Calculated results with some random noise added

According to approximate hybrid DFT (HSE06), Al on Si's site next to Al on Si's site in α-quartz SiO2 in P3221 has a binding energy of the complex (Al_{Si}⁰ + Al_{Si}⁺¹ → (Al_{Si}–Al_{Si})⁺¹, > 0 is attractive) of 0.29 eV.
According to approximate hybrid DFT (HSE06), a vacancy of Hf next to a vacancy of O in monoclinic HfO2 in P21/c (remark: v_Hf(-4) may not be converged) has a binding energy of the complex (V_{Hf}⁻⁴ + V_{O}⁺² → (V_{Hf}–V_{O})⁻², > 0 is attractive) of 3.77 eV.
According to approximate hybrid DFT (HSE06), F on C's site next to interstitial F in 4H-SiC in P63mc has a (0/+1) donor level above the valence band of 2.67 eV.
According to approximate hybrid DFT (HSE06), the Mg-vacancy pair (Mg_{Zn}–V_{O}) in IGZO in P2/m (ordered alloy) has a binding energy of the complex (neutral pair from neutral constituents, > 0 is attractive) of -0.34 eV.
At the approximate hybrid DFT (HSE06) level, the Y-vacancy pair (Y_{Hf}–V_{O}) in ordered Hf0.5Zr0.5O2 in Pc (ordered alloy) shows a (0/+1) donor level below the conduction band of 1.86 eV.
At the approximate hybrid DFT (HSE06) level, the N-vacancy pair (N_{P}–V_{P}) in zinc-blende indium phosphide shows a (-1/+1) transition level below the conduction band of 0.24 eV.
According to approximate hybrid DFT (HSE06), the Mg-Li pair (Mg_{Ga}–Li_{i}) in zinc-blende gallium arsenide in F-43m has a binding energy of the complex (neutral pair from neutral constituents, > 0 is attractive) of 1.57 eV.
At the approximate DFT (r2SCAN) level, Sn migration by the interstitial mechanism in AlN in P63mc (wurtzite, charge 0) (remark: r2SCAN's barrier changed by +0.33 eV from the smaller supercell to the larger, so it may not be converged in the cell's size) shows a 2D migration barrier in the (0 0 1) plane of 1.38 eV.